1. non-crystalline HfO$_{2}$–CaO (59 mol% HfO$_{2}$, 41 mol% CaO): ML-r²SCAN+rVV10 (remark: a learned potential made the glass) formation energy -3.58 eV/atom
2. amorphous aluminum calcium oxynitride (Ca/(Al+Ca) = 0.26, N/(N+O) = 0.48): ML-r²SCAN+rVV10 (remark: a learned potential made the glass) formation energy -2.30 eV/atom
3. non-crystalline Si$_{0.6}$Al$_{0.15}$B$_{0.14}$Ba$_{0.11}$O$_{0.73}$N$_{0.68}$: ML-r²SCAN+rVV10 (remark: a learned potential made the glass) formation energy -2.04 eV/atom
4. amorphous Sb36Ga25Al24Sn15 oxide: ML-r²SCAN+rVV10 (remark: a learned potential made the glass) formation energy -2.03 eV/atom